{"compound": "amorphous Zr62W25La13 oxide", "method": "ML-r2SCAN with HSE06's shift", "remark": "a learned potential made the glass; this method failed a lab check", "estimated E_Tauc [eV]": 4.3}
{"compound": "amorphous Se-Te (16 at.% Te, balance Se)", "method": "ML-r2SCAN with HSE06's shift", "remark": "a learned potential made the glass; this method failed a lab check", "estimated E_Tauc [eV]": 1.1}
{"compound": "amorphous Ge5Si88S7", "method": "ML-r2SCAN with HSE06's shift", "remark": "a learned potential made the glass; this method failed a lab check", "estimated E_Tauc [eV]": 1.3}
{"compound": "amorphous Ge-S-Si (38 at.% S and 14 at.% Si, balance Ge)", "method": "ML-r2SCAN with HSE06's shift", "remark": "a learned potential made the glass; this method failed a lab check", "estimated E_Tauc [eV]": 0.8}
{"compound": "amorphous Hf44Si39Ca17 oxynitride with 23% N", "method": "ML-r2SCAN with HSE06's shift", "remark": "a learned potential made the glass; this method failed a lab check", "estimated E_Tauc [eV]": 4.4}
{"compound": "amorphous AlSiYON (25.4 at.% Al, 11.9 at.% Si, 5.1 at.% Y, 34 at.% O and 23.6 at.% N)", "method": "ML-r2SCAN with HSE06's shift", "remark": "a learned potential made the glass; this method failed a lab check", "estimated E_Tauc [eV]": 4.7}
{"compound": "amorphous HfAlSiZrON (30.2 at.% Hf, 5.6 at.% Al, 2 at.% Si, 2 at.% Zr, 27.1 at.% O and 33.1 at.% N)", "method": "ML-r2SCAN with HSE06's shift", "remark": "a learned potential made the glass; this method failed a lab check", "estimated E_Tauc [eV]": 3.3}
{"compound": "amorphous SiZnON (37.1 at.% Si, 3.2 at.% Zn, 24.5 at.% O and 35.2 at.% N)", "method": "ML-r2SCAN with HSE06's shift", "remark": "a learned potential made the glass; this method failed a lab check", "estimated E_Tauc [eV]": 4.7}
{"compound": "amorphous Sn52Ta17Zn16In15 oxide", "method": "ML-r2SCAN with HSE06's shift", "remark": "a learned potential made the glass; this method failed a lab check", "estimated E_Tauc [eV]": 3.0}
{"compound": "amorphous S-Lu-Ge-Sb (37 at.% Lu, 15 at.% Ge and 8 at.% Sb, balance S)", "method": "ML-r2SCAN with HSE06's shift", "remark": "a learned potential made the glass; this method failed a lab check", "estimated E_Tauc [eV]": 1.9}
{"compound": "amorphous SiAlBON (30.7 at.% Si, 5.5 at.% Al, 3.1 at.% B, 33.4 at.% O and 27.3 at.% N)", "method": "ML-r2SCAN with HSE06's shift", "remark": "a learned potential made the glass; this method failed a lab check", "estimated E_Tauc [eV]": 5.2}
{"compound": "amorphous Sb-Te-S-As (28 at.% Te, 23 at.% S and 10 at.% As, balance Sb)", "method": "ML-r2SCAN with HSE06's shift", "remark": "a learned potential made the glass; this method failed a lab check", "estimated E_Tauc [eV]": 0.8}